crystal & space group & method & interband contribution to ε2 at 0.75 eV \\
\hline
CaCr3Ge2 & No. 194 & ML-r2SCAN & 21 \\
ZrNiAuZn5 & No. 107 & ML-r2SCAN & 45 \\